# Estimates from a network trained on simulations for real and hypothetical materials (not first-principles results)

- NiP4 [P21/c]: ML-DFT-r2SCAN bulk modulus 102 GPa
- Cu6TaVS8 [P-4m2]: ML-DFT-r2SCAN bulk modulus 43 GPa
- Ga2MgSe2O2 [R-3m, #166]: ML-r2SCAN+rVV10 bulk modulus 47 GPa
- BaCaSe2O8 [P-3m1, #164]: ML-DFT-r2SCAN bulk modulus 48 GPa
- InFe5Mg4 [P4/mmm, #123]: ML-DFT-r2SCAN bulk modulus 72 GPa
- EuLiTiO4 [Pbcm]: ML-DFT-r2SCAN bulk modulus 131 GPa
- Al12MgY4 [Im-3m, #229]: ML-DFT-r2SCAN bulk modulus 79 GPa
- Ir3SmB2 [I222, #23]: ML-DFT-r2SCAN bulk modulus 246 GPa
- C24H24MnN6Sn4 [P-1, #2]: ML-r2SCAN+rVV10 bulk modulus 13 GPa
- Ga2Ni6Rh3 [Im-3m, #229]: ML-DFT-r2SCAN bulk modulus 209 GPa
- WLa2O6 [C2/c, #15]: ML-DFT-r2SCAN bulk modulus 109 GPa
- Mn3Fe3B4 [Amm2, #38]: ML-DFT-r2SCAN bulk modulus 223 GPa
- Cu3Th3Sb4 [I-43d, #220]: ML-DFT-r2SCAN bulk modulus 100 GPa
- Bi2ON [R-3m]: ML-DFT-r2SCAN bulk modulus 105 GPa
- Mg4SrBaSb4 [P-31m, #162]: ML-r2SCAN+rVV10 bulk modulus 41 GPa
- AlCaSc2 [P4/mmm, #123]: ML-DFT-r2SCAN bulk modulus 46 GPa
- Co3Ga5Al6Ti3Mg2 [P-3, #147]: ML-DFT-r2SCAN bulk modulus 108 GPa
- PdF3 [Pnma, #62]: ML-DFT-r2SCAN bulk modulus 25 GPa
- Bi3In3Ra2Ba4O3 [P-1, #2]: ML-r2SCAN+rVV10 bulk modulus 34 GPa
- Co3Cu4Ni2Bi6O18 [P21/c]: ML-r2SCAN+U bulk modulus 84 GPa
- Sr4C2F5 [I-4, #82]: ML-DFT-r2SCAN bulk modulus 54 GPa
- VMo2Ir6 [C222]: ML-DFT-r2SCAN bulk modulus 329 GPa
- Al6Ag6Ca [Immm, #71]: ML-DFT-r2SCAN bulk modulus 90 GPa
- CoRuCuGe [F-43m]: ML-DFT-r2SCAN bulk modulus 197 GPa
- Rh2Ru3Ga2In3Nb3Ti2 [Cm, #8]: ML-DFT-r2SCAN bulk modulus 178 GPa
- K2CaTa2O7 [I4/mmm]: ML-DFT-r2SCAN bulk modulus 98 GPa
- Sc2IrMg6 [P-62m, #189]: ML-DFT-r2SCAN bulk modulus 54 GPa
- LaZn4Ir24Pd3 [C2/m]: ML-DFT-r2SCAN bulk modulus 283 GPa
- In2ZnOS3 [P2/m, #10]: ML-r2SCAN+rVV10 bulk modulus 52 GPa
- PtRb2F6 [P321, #150]: ML-DFT-r2SCAN bulk modulus 26 GPa
- Ba5SiBi2 [Pnma]: ML-r2SCAN+rVV10 bulk modulus 24 GPa
- ScPtTe [P2_13, #198]: ML-DFT-r2SCAN bulk modulus 106 GPa